Wherever a method is named below, the value is a machine-learned estimate of what it would give, not a calculation or measurement. Some random noise has been added.

This section concerns one Sc atom in place of a host Ge atom in the first coordination shell of Sc at an interstitial site in rutile GeO2, whose binding energy (neutral pair relative to its separate neutral parts, positive if bound) in ML-estimated HSE06 is about 3.7 eV.
Turning to a pair of adjacent defects in 4H-SiC comprising a single Hf interstitial and one P atom in place of a host C atom, the ML-estimated HSE06 complex binding energy (sum of the two neutral formation energies minus that of the neutral pair) amounts to 0.7 eV.
Evaluating the relaxed separation energy per unit area for Rh(111) deposited over 0.75 ML of H on YF3(010) (β-YF3 structure) (remark: not checked against measurements) with ML-estimated r2SCAN gives 0.1 J/m2.
If you need the segregation energy per atom (most stable interface position minus a position inside the semiconductor) for the H interstitial at an interface site in the YSi (CrB type)/Ge(110) stack (remark: an idealized interface), ML-estimated r2SCAN gives -1.41 eV.
The short answer is that the ML-estimated r2SCAN+rVV10 relaxed work of separation (cost per unit area of detaching the film, with the impurity on the more favourable face) for the Na(110)/Sc2O3(110) (bixbyite structure) interface with an amount of B equivalent to 1.33 ML (remark: this method failed a lab check: a work of adhesion's change between two substrates) is 0.92 J/m².
For the NiAl(110)/Si-ended CoSi(111) (FeSi structure) junction incorporating O at a dose of 7.5e14 cm^-2 (remark: not checked against measurements), we find the ML-estimated r2SCAN impurity-modified work of separation to be about 1.3 J/m2.
The ML-estimated HSE06 trapping energy (energy released when the neutral cluster binds one more neutral interstitial) for a single Ag interstitial trapped by a vacancy whose nearest neighbours include four Sb in Ge is 2.1 eV.
The ML-estimated HSE06 functional places the total binding energy for a vacancy decorated with one As and three Mg on adjacent substitutional sites in Si (Fd-3m) (remark: all defects neutral) at about 6.7 eV.
For S at a site normally held by N and a single C atom replacing N on neighbouring sites in AlN, we find the ML-estimated HSE06 binding energy (energy released when two neutral defects form a neutral pair) to be about 4.7 eV.
For the B-on-Si substitution at the buried interface of Zr-covered Si(111) (remark: an idealized interface), we find the ML-estimated r2SCAN interface segregation energy (lowest-energy interface site minus semiconductor bulk site) to be -1.0 eV.
Q: What is the ML-estimated HSE06 pair binding strength (energy by which the neutral pair lies below its separate neutral constituents) for a complex of an extra H atom between lattice sites and interstitial Li at nearest-neighbour separation in Sc2O3 (Ia-3)? A: about 0.4 eV.
According to ML-estimated HSE06, the pair dissociation energy (energy needed to split the neutral pair into isolated neutral defects) for SiGe (F-43m) containing the C-on-Si substitution and the Al_Ge substitutional defect as nearest neighbours equals about 0.9 eV.
If ML-estimated HSE06 is used for one vanadium atom in place of a host Ti atom paired with a vacancy left by a missing Sr atom at nearest-neighbour distance in SrTiO3, the resulting pair stabilization energy (energy saved by combining two neutral defects into a neutral complex) is 2.0 eV.
At the ML-estimated HSE06 level, the association energy (energy released on pairing, with all species neutral) for Pd at an interstitial site adjacent to the Zn_Ge substitutional defect in SiGe (F-43m) is 1.6 eV.
ML-estimated HSE06 puts the pair binding energy for Si at a site normally held by O immediately neighbouring the As_Zr substitutional defect in ZrO2 (P21/c) (remark: all defects neutral) at 4.87 eV.
Within the ML-estimated HSE06 approximation, the defect-pair binding energy (all species neutral, positive for attraction) for Cl at an interstitial site directly beside the Hf_i defect in 3C-SiC takes the value about 2.3 eV.
Using ML-estimated HSE06, we find that the binding energy (cost of moving the two defects far apart, all species neutral) for Ag at an interstitial site adjacent to H occupying one O site in wurtzite BeO is about 6.6 eV.
Using ML-estimated r2SCAN, we find that the interfacial dopant segregation energy for the Nb3Ge/Si(111) heterointerface hosting Pt at an interstitial site (remark: an idealized interface) is about -2.06 eV.
